Estimates from a network trained on simulations for real and hypothetical materials (not simulated directly).

Formula & Space group & System & Method & Remark & Result \\
\hline
interface of SiGe (9.375% Ge) with SiGe (34.375% Ge) on a (110) Si$_{0.93}$Ge$_{0.07}$ substrate & - & - & ML-HSE06 + SOC & this method failed a lab check & conduction band step from Si$_{0.90625}$Ge$_{0.09375}$ to Si$_{0.65625}$Ge$_{0.34375}$ 0.07 eV \\
Hf in Al at 550 K & - & - & ML-DFT (r2SCAN) & - & grain-boundary segregation free energy ΔG$_{seg}$ -0.33 eV \\
C$_{22}$H$_{28}$Br$_6$O$_9$ & R32, rhombohedral & - & ML-r2SCAN+rVV10 & - & predicted band-gap energy 3.87 eV \\
NdTa$_2$O$_6$F & Imma, orthorhombic & - & ML-hybrid DFT (HSE06) & 4f levels left out & predicted band-gap energy 4.70 eV \\
interface of Sr$_{0.5}$Pb$_{0.5}$HfO$_3$ with Ba$_{0.5}$Sr$_{0.5}$ZrO$_3$ on a (001) Ba$_{0.5}$Pb$_{0.5}$Sn$_{0.5}$Ti$_{0.5}$O$_3$ substrate & - & - & an ML model of a dielectric-dependent hybrid + SOC & this method failed a lab check & conduction band step from Sr$_{0.5}$Pb$_{0.5}$HfO$_3$ to Ba$_{0.5}$Sr$_{0.5}$ZrO$_3$ 0.13 eV \\
K$_2$Ta$_2$Cr$_6$S$_7$ (potassium tantalum chromium sulfide) & R3m, rhombohedral & - & ML-DFT (r2SCAN) & - & room-temperature resistivity 145 micro-ohm cm \\
Mg$_3$TiO$_6$ (magnesium titanium oxide) & Ia-3, cubic & - & ML-DFT (r2SCAN) & - & modulus of elasticity in shear 71 GPa \\
monoclinic MnPS$_3$(001)/SiC(100) (F-43m) & - & - & ML-r2SCAN+rVV10 with HSE06 band edges & - & valence band step from SiC to MnPS$_3$ 0.16 eV \\
amorphous Al45Y36Pb12Cu7 oxide & - & - & ML-r2SCAN+rVV10 & a learned potential made the glass & mass density 4.90 g cm⁻³ \\
Bi & P63/mmc & (10-12) surface & ML-DFT (r2SCAN) & - & electron work function 4.09 eV \\
glassy La$_2$O$_3$-Nb$_2$O$_5$-Y$_2$O$_3$ (molar ratio 52:36:12) & - & - & ML-r2SCAN+rVV10 & a learned potential made the glass & mass density 5.66 g cm⁻³ \\
FrNbTeSe6 & P312 & - & ML-DFT (r2SCAN) & - & hole effective mass 1.69 m₀ \\
Y$_2$MgSe$_4$ (yttrium magnesium selenide) & P2$_1$, monoclinic & Li-on-Mg substitution, under the most favorable growth conditions for the defect & ML-r2SCAN+rVV10 with HSE06 band edges & further charges may be stable & midgap formation energy 0.14 eV \\
Ba$_4$Th$_2$V$_2$WO$_{16}$ & I4/mmm, tetragonal & O vacancy & ML-r2SCAN with HSE06 band edges & further charges may be stable & trap level E$_t$ − E$_v$ (+1/0) 3.58 eV \\
glassy ZrO$_2$-HfO$_2$-Nb$_2$O$_5$ (molar ratio 50.6:34.5:14.9) & - & - & ML-r2SCAN+rVV10 & a learned potential made the glass & mass density 6.40 g cm⁻³ \\
As (arsenic) & I4$_1$/amd, tetragonal & antimony dissolved at low concentration & ML-DFT (r2SCAN) & - & enthalpy of solution from the pure element 0.16 eV \\
AgCuGa$_2$O$_4$ (silver copper gallium oxide) & P-6m2, hexagonal & Sr-on-Ag substitution & ML-r2SCAN with HSE06 band edges & further charges may be stable & trap level E$_t$ − E$_v$ (+1/0) 1.55 eV \\
K$_2$LiAgSe$_2$ (potassium lithium silver selenide) & Ibam, orthorhombic & (130) facet & ML-DFT (r2SCAN) & - & ionization potential 3.65 eV \\
CaWO$_4$ (calcium wolframate) & I4$_1$/a, tetragonal & O vacancy migration, ion charge: -2, path: the easiest & ML-r2SCAN on a learned potential's paths & - & E$_{mig}$ 0.72 eV \\
TiMgB$_2$ (titanium magnesium boride) & R-3m, rhombohedral & (01-12) facet & ML-RPBE & - & E$_{ads}$(N) from RPBE -1.61 eV \\
interface of GaAsP (87.5% P) with InAlP (6.25% In) on a (001) GaAs substrate & - & - & ML-HSE06 + SOC & this method failed a lab check & conduction band step from GaAs$_{0.125}$P$_{0.875}$ to In$_{0.0625}$Al$_{0.9375}$P -0.34 eV \\
trirutile Al$_2$TeO$_6$ & - & - & ML-r2SCAN+U & - & hole effective mass 1.43 m₀ \\
AuCrAs$_2$Se$_6$ & C2, monoclinic & (001) facet & ML-r2SCAN+rVV10 & - & ionization potential 5.36 eV \\
PdSi on top of H-terminated diamond(100) & - & - & ML-r2SCAN with HSE06 band edges & this method failed a lab check & Schottky barrier Φ$_n$ 4.85 eV \\
ZnGa$_2$SiAs$_4$ & I-42m, tetragonal & (102) facet & ML-DFT (r2SCAN) & - & ionization potential 5.24 eV \\
Sc$_2$GaC MAX phase & - & - & ML-DFT (r2SCAN) & - & r2SCAN plasma frequency 3.83 eV \\
Ti$_3$Au on top of AlN(0001) & - & - & ML-r2SCAN with HSE06 band edges & this method failed a lab check & Schottky barrier Φ$_n$ 2.63 eV \\
rhombohedral Ge$_4$As$_2$Te$_7$(0001)/orthorhombic Ag$_2$BaSnS$_4$(001) & - & - & ML-r2SCAN+rVV10 with HSE06 band edges & - & valence band step from Ag$_2$BaSnS$_4$ to Ge$_4$As$_2$Te$_7$ 0.56 eV \\
DyH$_3$Se$_2$S & P-1, triclinic & - & ML-DFT (r2SCAN) & - & bulk modulus B 17.5 GPa \\
Co host with B solute at T = 550 K & - & - & ML-DFT (r2SCAN) & - & grain-boundary segregation free energy ΔG$_{seg}$ -1.47 eV \\
Sn$_4$As$_3$ on top of InGaP$_2$(001) & - & - & ML-DFT (r2SCAN) & - & interfacial energy σ 0.45 J m⁻² \\
La$_3$RuN$_4$F & I4/mcm, tetragonal & - & ML-r2SCAN+rVV10 & - & Drude plasma energy ħΩ_p 1.92 eV \\